README: all listed values are machine-learned estimates of what the stated method would give and should not be cited as calculations or measurements. Some random noise has been added.

Using ML-r²SCAN, we find that the segregation energy (best interface site versus semiconductor bulk, negative values favour pile-up) for one copper atom in an interstitial position at the interface of Si(111) with an overlayer of PtGe (remark: an idealized interface) is about -1.21 eV.
For Pt in an interstitial position adjacent to Mo in an interstitial position in baddeleyite (ZrO₂), we find the ML-HSE06 binding energy (positive if they attract) (between neutral defects) to be 0.2 eV.
According to ML-r²SCAN, the work of separation after relaxation for Nb(110)/HfSi₂(111) with a sheet density of 3.5e14 fluorine atoms per cm² between film and substrate (remark: not checked against measurements) equals 2.39 J m-2.
ML-HSE06 neutral-interstitial binding energy for the complex formed when zinc at an interstitial site joins the vacancy-dopant cluster AlV in diamond cubic Si: about 4.0 eV.
Question: For a cobalt–scandium defect pair (Co_{Si}–Scᵢ) in Si, what is the pair binding energy (energy cost of separating the pair) for neutral defects in ML-HSE06? Answer: 2.42 eV.
Here the binding energy (positive if they attract) (between neutral defects) for the Li-As pair (Li_Ge–As_O) in α-quartz germania is given by ML-HSE06 as about 7.95 eV.
Going by ML-r2SCAN+rVV10, the relaxed work of adhesion for PtCoO₂(01-12) coated with Ag(001), with titanium at 11.6 atoms per nm² at the boundary (remark: this method has passed no lab check, and failed one on pairs that react) should be 2.9 J m-2.
ML-HSE06 | Be on Zn's site next to interstitial Pt in ZnTe (F-43m) | pairing energy (neutral defects, energy released on pairing) | 0.8 eV
The ML-HSE06 association energy (neutral pair from neutral constituents, positive if bound) for Fe on Si's site next to Se on Si's site in diamond cubic Si (Fd-3m) is about 2.4 eV.
Within the ML-r²SCAN approximation, the best-site segregation energy for a single molybdenum interstitial at an interface site in the V₂H/Si(100) stack (remark: an idealized interface) takes the value -2.63 eV.
If you need the best-site segregation energy (interface minus semiconductor interior) for cobalt at an interstitial site where PdGe meets Si(100) (remark: an idealized interface), ML-r²SCAN gives -1.6 eV.
